Estimates from a network trained on simulations for real and hypothetical materials (not first-principles results):

Task: estimate the ML-DFT-r2SCAN result for Ti6ZnC4 [Cmcm].
Answer: predicted energy band gap 0.00 eV

Q: What does ML-r²SCANh give for Cd3Ga2Si3O12 [P1, No. 1]?
A: The clamped-ion dielectric permittivity ε(∞) is 3.33.